Surrogate-model predictions for known or invented materials (not first-principles results)

compound, space group, case, functional, result
Pr3RuI3, "P21/m, no. 11", -, ML-r²SCAN+rVV10, bulk modulus B0 26.2 GPa
P2S5, "P21/c, no. 14", (100)-oriented surface, ML-r2SCAN, IP 6.66 eV